None of the values below was calculated or measured; each is a machine-learned estimate of what the named method would yield. Some random noise has been added.

This section concerns a layer of Ga(010) on a substrate of FeB-structured TiSi(001) with an amount of Cl equivalent to 1.56 ML sandwiched between them (remark: this method has passed no lab check, and failed one on pairs that react), whose relaxed separation energy per unit area in estimated r2SCAN+rVV10 is 0.42 J/m².
Within estimated r2SCAN, the segregation energy (best interface site versus semiconductor bulk, negative values favour pile-up) for an interface between Sb and Si(111) containing substitutional C on the Si site (remark: an idealized interface) comes to 0.3 eV.
At the estimated HSE06 level, the pairing energy for neutral pair from neutral constituents (> 0 is attractive) for the Ag-Zn pair (Ag(Si)–Zn(i)) in sinoite (disilicon dinitride oxide) is 7.6 eV.
Checked the estimated HSE06 E_bind for neutral defects (> 0 is attractive) for vanadium at an interstitial site adjacent to Pd incorporated on the Sc sublattice in cubic scandia and got 4.27 eV.
Going by estimated HSE06, the binding energy (positive if they attract) (between neutral defects) for Al on a lattice site adjacent to Nb on a lattice site in diamond-cubic germanium (#227) should be 0.1 eV.
For an interface holding Cr at a dose of 4.5e14 cm^-2 between NiAl(110) and WSi-terminated W5Si3-structured W5Si3(110) (remark: this method has passed no lab check, and failed one on pairs that react), we find the estimated r2SCAN+rVV10 relaxed work of adhesion to be 3.3 J/m².
For a system consisting of scandium at the silicon position paired with cobalt at the silicon position (ScSi–CoSi) in zincblende Si0.5Ge0.5 (F-43m, atomically ordered alloy), the estimated HSE06 binding energy (positive if they attract) (between neutral defects) is 0.67 eV.
Turning to the dopant-decorated vacancy Ga3V in diamond-cubic Ge (Fd-3m) (remark: all defects neutral), the estimated HSE06 cumulative binding energy amounts to about 1.6 eV.
The estimated HSE06 value of the binding energy (positive if they attract) (between neutral defects) for La on Ge's site next to interstitial Mo in diamond-cubic Ge (Fd-3m) is about 1.9 eV.
[estimated HSE06] The E_bind (neutral defects, energy released on pairing) for a substitutional B impurity at the Si site paired with an interstitial Hf atom in zincblende Si0.5Ge0.5 (F-43m, #216, ordered alloy structure) is 1.4 eV.
